Surrogate-model predictions

Task: estimate the estimated r2SCAN+rVV10 result for a V(110) (Im-3m)/LaMg2(110) (Fd-3m) junction.
Answer: work of separation W_sep 2.59 J/m2

Q: What does estimated r2SCAN+rVV10 give for a PdTe(10-10) (P63/mmc)/MnPt(001) (P4/mmm) junction?
A: The work of separation W_sep is 2.3 J/m2.

Task: estimate the estimated r2SCAN+rVV10 result for Fm-3m TiN(100) on Cmcm Fe3Al2Si4(001).
Answer: work of separation W_sep 2.78 J/m2

Task: estimate the estimated r2SCAN+rVV10 result for a TbTe(100) (Fm-3m)/Ba3P4(110) (Fdd2) junction (remark: this method failed a lab check: work of separation).
Answer: work of separation W_sep 0.73 J/m2

Task: estimate the estimated r2SCAN+rVV10 result for an IrO2(101) (P42/mnm)/LiO(0001) (P63/mmc) junction (remark: this method failed a lab check: work of separation).
Answer: work of separation W_sep 0.8 J/m2

Q: What does estimated r2SCAN+rVV10 give for P63/mmc CuAlO2(10-10) on I41/amd ScVO4(101)?
A: The work of separation W_sep is 1.06 J/m2.

Task: estimate the estimated r2SCAN+rVV10 result for a SrZn2As2(0001) (P-3m1)/ThS2(001) (Pnma) junction.
Answer: work of separation W_sep 1.14 J/m2

Task: estimate the estimated r2SCAN+rVV10 result for an YPt3(100) (Pm-3m)/YIr2(100) (Fd-3m) junction.
Answer: work of separation W_sep 4.35 J/m2

Q: What does estimated r2SCAN+rVV10 give for Fd-3m YIr2(110) on Pa-3 RuTe2(110) (remark: this method failed a lab check: work of separation)?
A: The work of separation W_sep is 2.75 J/m2.

Task: estimate the estimated r2SCAN+rVV10 result for Ag(001) in contact with LaAlO3(10−14) (remark: this method failed a lab check: a work of adhesion's change between two substrates).
Answer: work of separation W_sep 0.81 J/m2

Q: What does estimated r2SCAN+rVV10 give for a TaRuSb(110) (F-43m)/Sr2B2O5(001) (P21/c) junction?
A: The work of separation W_sep is 1.33 J/m2.

Q: What does estimated r2SCAN+rVV10 give for a MgCl2(0001) (P-3m1)/ZnPdF6(0001) (R-3) junction?
A: The work of separation W_sep is 0.22 J/m2.

Q: What does estimated r2SCAN+rVV10 give for Fdd2 Sr3As4(010) on P-62m CaP(10-10)?
A: The work of separation W_sep is 1.18 J/m2.

Q: What does estimated r2SCAN+rVV10 give for a MgF2(100) (P42/mnm)/Mg2SiO4(100) (Pnma) junction?
A: The work of separation W_sep is 1.54 J/m2.

Task: estimate the estimated r2SCAN+rVV10 result for a Pt(110) (Fm-3m)/Ca3Ti2O7(100) (Cmc21) junction (remark: this method failed a lab check: work of separation).
Answer: work of separation W_sep 1.56 J/m2

Q: What does estimated r2SCAN+rVV10 give for a Co(110) (Fm-3m)/ZrSi2(010) (Cmcm) junction?
A: The work of separation W_sep is 4.9 J/m2.

Task: estimate the estimated r2SCAN+rVV10 result for a PdCu3(100) (Pm-3m)/VNi3(001) (I4/mmm) junction.
Answer: work of separation W_sep 5.02 J/m2

Q: What does estimated r2SCAN+rVV10 give for a NbTe2(20-1) (C2/m)/MgCl2(0001) (P-3m1) junction (remark: this method failed a lab check: work of separation)?
A: The work of separation W_sep is 0.22 J/m2.

Task: estimate the estimated r2SCAN+rVV10 result for a Pd2B(110) (Pnnm)/TaB2(0001) (P6/mmm) junction.
Answer: work of separation W_sep 3.83 J/m2

Task: estimate the estimated r2SCAN+rVV10 result for a Pt(111) (Fm-3m)/CaO2H2(0001) (P-3m1) junction (remark: this method failed a lab check: work of separation).
Answer: work of separation W_sep 0.59 J/m2

Task: estimate the estimated r2SCAN+rVV10 result for Ca(001) in contact with Mg-terminated KMgF3(001) (remark: this method failed a lab check: a work of adhesion's change between two substrates).
Answer: work of separation W_sep 0.42 J/m2

Task: estimate the estimated r2SCAN+rVV10 result for a PrMg(111) (Pm-3m)/TiSe2(0001) (P-3m1) junction.
Answer: work of separation W_sep 1.96 J/m2

Task: estimate the estimated r2SCAN+rVV10 result for a Pt2Ge(10-11) (P-62m)/PdCoO2(01-12) (R-3m) junction.
Answer: work of separation W_sep 1.87 J/m2

Task: estimate the estimated r2SCAN+rVV10 result for Cmcm CaAg(010) on P6/mmm NdGa2(10-11).
Answer: work of separation W_sep 1.55 J/m2

Task: estimate the estimated r2SCAN+rVV10 result for Fd-3m NdMg2(111) on P213 FeSi(110) (remark: this method failed a lab check: work of separation).
Answer: work of separation W_sep 3 J/m2

Task: estimate the estimated r2SCAN+rVV10 result for P63/mmc Hf(10-11) on P63/mmc C(0001).
Answer: work of separation W_sep 1.2 J/m2

Q: What does estimated r2SCAN+rVV10 give for a Na3AgO2(001) (Ibam)/Cu2ZnSnS4(100) (I-4) junction?
A: The work of separation W_sep is 0.66 J/m2.

Task: estimate the estimated r2SCAN+rVV10 result for a Si(100) (Fd-3m)/KLaO2(0001) (R-3m) junction.
Answer: work of separation W_sep 0.63 J/m2

Task: estimate the estimated r2SCAN+rVV10 result for a DyH2(111) (Fm-3m)/InSe(0001) (P63/mmc) junction (remark: this method failed a lab check: work of separation).
Answer: work of separation W_sep 0.76 J/m2

Task: estimate the estimated r2SCAN+rVV10 result for a HoTl(111) (Pm-3m)/TiSb2(112) (I4/mcm) junction.
Answer: work of separation W_sep 2.35 J/m2

Q: What does estimated r2SCAN+rVV10 give for Pca21 ZrO2(110) on Pnma Sr3SiO(100)?
A: The work of separation W_sep is 1.48 J/m2.

Q: What does estimated r2SCAN+rVV10 give for Ag(001) on SrVO3(110) (cubic perovskite structure) (remark: this method has passed no lab check, and failed one on pairs that react)?
A: The work of separation W_sep is 0.79 J/m2.